Estimates from a network trained on simulations for materials that may not exist.

ML-r2SCAN+D3 run on As19Ge28Te53 glass (remark: a learned potential made the glass) finished: formation energy = 0.08 eV/atom
ML-r2SCAN run on As31Se69 glass (remark: a learned potential made the glass) finished: static dielectric constant = 10.4
ML-r2SCAN run on Cd3Ra2SiON4 (P3m1) finished: bulk modulus = 88 GPa
ML-r2SCAN run on Nb3Zr on amorphous Al2O3 (remark: a learned potential made the glass; this method failed a lab check) finished: effective work function = 3.77 eV
ML-r2SCAN+rVV10 run on monolayer MoTe2 on Mo(100) finished: unrelaxed work of separation = 2.05 J/m²
ML-r2SCAN run on Bi3S4Br (C2/m), (10-1) facet finished: ionization potential = 6.08 eV
ML-r2SCAN+U+rVV10 run on TlAg5O3 (P-3m1), (0001) facet finished: ionization potential = 5.20 eV
an ML model of a dielectric-dependent hybrid+SOC run on β-Al0.75In0.5Ga0.75O3/β-Ga2O3 heterojunction, coherently strained to (−201)-oriented β-Al2O3 (remark: this method failed a lab check) finished: hole barrier from the first layer into the second = 0.37 eV
ML-r2SCAN+rVV10 run on Cu(001) on Mo-ended MoC(0001) (tungsten carbide structure) (remark: this method failed a lab check) finished: work of separation = 4.02 J/m²
ML-r2SCAN run on Y6CdGe2S14 (P1) finished: formation energy = -1.74 eV/atom
ML-r2SCAN+U run on strontium thioaluminate (SrAl2S4) (R3m), (0001) facet finished: surface energy = 0.15 J/m2
ML-r2SCAN run on Ba2InPO6 (Fm-3m) finished: formation energy = -2.58 eV/atom
ML-HSE06+SOC run on GaAs/Al0.125Ga0.875P on GaAs0.875Sb0.125(110) (remark: this method failed a lab check) finished: hole barrier from the first layer into the second = 0.37 eV
ML-r2SCAN+rVV10 with HSE06 band edges run on Ti(10-10) on a ScNbO4(010) substrate (remark: this method failed a lab check) finished: electron barrier = 0.78 eV
ML-r2SCAN+rVV10 with HSE06 band edges run on ZnGeN2(100) deposited on Cs2HgO2(101) finished: valence offset (film less substrate) = 0.05 eV
ML-r2SCAN run on SrIrGa3 (I4mm), (103) facet finished: work function = 3.63 eV
ML-r2SCAN+rVV10 with HSE06 band edges run on AlInN2(010) [wurtzite (10-10)] deposited on GdScO3(001), fit 2 (remark: 4f levels left out) finished: valence offset (film less substrate) = 1.24 eV
ML-r2SCAN with HSE06 band edges run on K2UO2(P2O7) (Pmmn), K_i defect, in the growth regime where the defect forms most readily (remark: further charges may be stable) finished: formation energy with Fermi level in mid gap = -0.01 eV
ML-r2SCAN+rVV10 with HSE06 band edges run on Mo2C(010) on a HfSiO4(100) substrate (remark: this method failed a lab check) finished: electron barrier = 2.52 eV
ML-r2SCAN+rVV10 run on MoReS3Cl (P-1) finished: hole mass = 1.60 m_e
ML-r2SCAN run on BaAg2Te2 (Pnma) finished: mean lattice thermal conductivity with one isotope of each element at 300 K by the Boltzmann equation in r2SCAN = 0.39 W/(m K)
ML-r2SCAN run on CrPt2Co (P4/mmm) finished: plasma frequency = 5.26 eV
ML-HSE06 run on tribarium phosphate (Ba3(PO4)2) (R-3m), O_i defect (remark: further charges may be stable) finished: transition level above valence band (+1/0) = 1.05 eV
ML-r2SCAN+D4 run on Hf3NbC3 (Pmma), (102) facet finished: work function = 3.55 eV